Estimated by a model fitted to DFT

Formula; Space group; System; Theory; Result
wurtzite ZnO; -; extra, interstitial C atom paired with a F interstitial; ML-predicted HSE06; binding energy for all-neutral constituents 2.49 eV
monoclinic ZrO2; P21/c; substitutional Li on the Zr site and the Se_O substitutional defect on neighbouring sites; surrogate HSE06; energy released by the reaction Li_Zr(-1) + Se_O(0) → Li_Zr–Se_O(-1) 2.98 eV
zinc-blende GaAs; -; substitutional fluorine on the arsenic sublattice paired with lanthanum in place of one gallium atom; ML-estimated HSE06; energy lowering upon pairing, F_As(-2) + La_Ga(0) → F_As–La_Ga(-2) 1.4 eV
α-Al2O3; -; Ba on Al's site next to Cl on O's site; ML-estimated HSE06; binding energy of the neutral pair 7.78 eV
monoclinic HfO2; P21/c; Ti on Hf's site next to W on Hf's site; ML-HSE06; binding energy for Ti_Hf(-2) + W_Hf(-1) → Ti_Hf–W_Hf(-3) -0.37 eV
zinc-blende GaP; F-43m; Cl_P substitution paired with lutetium in place of one gallium atom; ML-predicted HSE06; E_B (neutral) 0.49 eV
bixbyite In2O3; Ia-3; Fe on In's site next to interstitial H; estimated HSE06; energy lowering upon pairing, Fe_In(0) + H_i(+1) → Fe_In–H_i(+1) 0.13 eV
C; Fd-3m; Se on C's site next to Si on C's site; ML-HSE06; neutral binding energy -0.66 eV
zinc-blende BN; -; N monovacancy as a nearest neighbour of an extra Co atom between lattice sites; ML-estimated HSE06; binding energy of the pair in charge state +2 0.98 eV
quartz (SiO2); P3221; extra Be atom between lattice sites directly beside the Be interstitial; surrogate HSE06; neutral-state association energy 0.59 eV
wurtzite AlN; P63mc; S on the N site beside As in place of one N atom; estimated HSE06; energy released by the reaction As_N(0) + S_N(0) → As_N–S_N(0) 0.08 eV
beta-SiC; -; nearest-neighbour configuration of a single S atom replacing Si and the F interstitial; surrogate HSE06; complex binding energy with E_F at the conduction band's bottom 0.91 eV
zinc-blende SiGe; F-43m; Li_i defect next to Pd at a site normally held by Si, an ordered alloy; surrogate HSE06; energy gain upon Pd_Si(0) + Li_i(+1) → Pd_Si–Li_i(+1) 0.28 eV